Task: estimate the ML-r2SCAN with HSE06 band edges result for a native mercury interstitial in HgSc2Se4 [Fd-3m, #227] (under the most favorable growth conditions for the defect) (remark: further charges may be stable).
Answer: formation energy at the VBM for charge state +1 1.06 eV

Q: What does ML-r2SCAN+rVV10 with HSE06 band edges give for sodium at the rubidium position in RbMnBr3 [P63/mmc, #194] (under the most favorable growth conditions for the defect) (remark: further charges may be stable)?
A: The formation energy at the VBM for charge state +1 is -0.03 eV.

Q: What does ML-r2SCAN with HSE06 band edges give for a native scandium interstitial in Sc2O3 [C2/m, #12] (under the most favorable growth conditions for the defect) (remark: further charges may be stable)?
A: The formation energy at the VBM for charge state +1 is -0.85 eV.

Task: estimate the ML-r2SCAN+rVV10 with HSE06 band edges result for molybdenum at the silicon position in SiSe2 [P21/c, #14] (under the most favorable growth conditions for the defect) (remark: further charges may be stable).
Answer: formation energy at the VBM for charge state +1 1.15 eV

Task: estimate the ML-r2SCAN+rVV10 with HSE06 band edges result for hydrogen in an interstitial position in Ga7AlSb8 [F-43m, #216] (under the most favorable growth conditions for the defect) (remark: further charges may be stable).
Answer: formation energy at the VBM for charge state +1 1.81 eV

Task: estimate the ML-r2SCAN+rVV10 with HSE06 band edges result for carbon at the phosphorus position in MgSnAsP [I212121, #24] (under the most favorable growth conditions for the defect) (remark: further charges may be stable).
Answer: formation energy at the VBM for charge state +1 3.77 eV

Task: estimate the ML-r2SCAN+rVV10 with HSE06 band edges result for tin at the phosphorus position in CdSbP [C2, #5] (under the most favorable growth conditions for the defect) (remark: further charges may be stable).
Answer: formation energy at the VBM for charge state +1 1.24 eV

Task: estimate the ML-r2SCAN with HSE06 band edges result for Cl on O's site in MgSc2O4 [Fd-3m] (in the growth that favours it most) (remark: further charges may be stable).
Answer: formation energy at the VBM for charge state +1 -3.13 eV